Neural-network predictions for known or invented materials (not simulated directly)

We ran ML-DFT-r2SCAN on Rb₂Ge₄O₉ [P6₃/m] and found that its electronic permittivity is 3.02.